ML-r2SCAN meta-GGA predicts that LaLuO3 (#62) has a crystal density of 8.24 g/cm^3.